Estimates from a network trained on simulations for materials that may not exist

Calculations on Ir2 Ti2 Zn1 (#139) with ML-r2SCAN yield an ε′(633 nm) of 11.8. With ML-r2SCAN, we obtain for Pt2ScZn (R-3m) an ε′(633 nm) of -7.5.